Rough figures, taken from calculations and perturbed at random.

Next is vacancy-mediated manganese diffusion on the titanium sublattice in rocksalt TiN, where approximate r2SCAN meta-GGA puts the ΔE_m for 3D migration at about 3.47 eV.
For a film of Sr2PdO3 (001) on PbTi3O7 (100), the conduction band discontinuity ΔE_c (positive if higher in Sr2PdO3) expected from approximate r2SCAN+rVV10 with HSE06 band edges is -0.09 eV.
For zirconium interstitial migration in rhombohedral YOF (q = +4) (remark: In r2SCAN the search met a form with two or more host atoms on other elements' sites, 3.4 eV under the path's top; The lowest form's or the saddle's largest moves, in the smaller cell and then in HSE06, add up to over 0.8 Å, so HSE06's value is less sure), we find the approximate r2SCAN meta-GGA ΔE_m for migration in the (0 0 1) plane to be 3.6 eV.
Applied to Sb replacing Ge or Si at the interface between Si0.5Ge0.5 and the Si(110) substrate (sheet concentration of 1.19×10¹⁴ atoms/cm²) (remark: the alloy is an ordered stand-in), approximate HSE06 hybrid DFT gives the E(Ge site, 1st atomic layer of Si0.5Ge0.5) − E(main interface site) as 0.04 eV.
The upper limit on E_mig for (2 0 1) in-plane diffusion for Cl migration by the interstitial mechanism in Al2O3 (C2/m, θ-phase, charge -1), according to approximate r2SCAN meta-GGA, is about 3.22 eV.
With approximate HSE06 hybrid DFT, the complex binding energy (positive = bound) for Mg(Cu)^+ + H(i)^- → (Mg(Cu)–H(i))^0 for a magnesium substitutional on copper next to a hydrogen interstitial in Cu2O (Pn-3m, no. 224) (remark: the host may rearrange around Mg_Cu–H_i(0); the host may rearrange around H_i(-1)) is about 1.92 eV.
For vacancy-mediated tin diffusion on the titanium sublattice in rutile TiO2 (q = -4), the E_m along [0 0 1] at the approximate r2SCAN meta-GGA level of theory is 2.35 eV.
For a film of CaZrO3 (001) on CuInSe2 (110), the approximate r2SCAN+rVV10 with HSE06 band edges conduction band discontinuity ΔE_c (positive if higher in CaZrO3) is 2.1 eV.
The approximate HSE06 hybrid DFT result for the complex binding energy (positive = bound) for Al(Zr)^- + F(O)^+ → (Al(Zr)–F(O))^0 of an aluminum substitutional on zirconium next to a fluorine substitutional on oxygen in HfZrO4 (Pc, no. 7, ordered alloy phase) is 1.08 eV.
The predicted unrelaxed W_sep for W3In on amorphous SiO2 (remark: a learned potential made the glass), using approximate r2SCAN meta-GGA, is about 0.52 J m-2.
Applied to Ta migration by the interstitial mechanism in SiGe (F-43m, ordered zinc-blende, charge 0, unpaired electrons: 1) (remark: If the spin changes on the way, to 3 unpaired electrons, the barrier in r2SCAN could be as low as 2.05 eV; If the spin changes on the way, to 3 unpaired electrons, the barrier in HSE06 could be as low as 2.01 eV), approximate HSE06 hybrid DFT gives the ΔE_m for 3D migration as about 2.57 eV.
Note that the approximate r2SCAN+rVV10 with HSE06 band edges n-type Schottky barrier height for a TiN (100)/ZnGeP2 (110) Schottky contact (remark: this method failed a lab check: a barrier's change between two metals on one substrate) is about 1.68 eV.
For the ΔE relative to the closest pair (lowest found, q = 0, d = 3.85 Å) of a calcium substitutional on aluminum next to a hafnium substitutional on aluminum in α-Al2O3, approximate r2SCAN meta-GGA yields about 0.49 eV.
Evaluating the conduction band discontinuity ΔE_c (positive if higher in MoTeS) for MoTeS on WTeSe with approximate r2SCAN+rVV10 with HSE06 band edges gives -0.50 eV.
Checked the approximate r2SCAN+rVV10 with HSE06 band edges n-type Schottky barrier height for a ZrB12 (111)/Sr3P2O8 (0001) Schottky contact (remark: this method failed a lab check: a barrier's change between two metals on one substrate) and got about 3.3 eV.
Result for substitutional Te on the N site at the AlN/GaN(0001) interface (sheet concentration of 2.85×10¹⁴ atoms/cm²), approximate HSE06 hybrid DFT level, E_seg (relative to bulk GaN): -0.06 eV.
Question: For a VGe2 contact to InAlAs2 (110) (remark: this method failed its lab check), what is the n-type Schottky barrier height in approximate r2SCAN with HSE06 band edges? Answer: 0.61 eV.
As for a nitrogen substitutional on oxygen next to a titanium substitutional on hafnium in ferroelectric orthorhombic HfO2, the metastable (3+/2+) triple donor level below the conduction band with approximate HSE06 hybrid DFT comes out at 4.4 eV.
